Properties predicted by machine learning for materials that may not exist (not simulated directly):

Q: What does ML-r²SCAN+rVV10 and HSE06 give for Cs1 S4 Si1 Tm1 (space group P212121)?
A: The static dielectric constant is 8.7.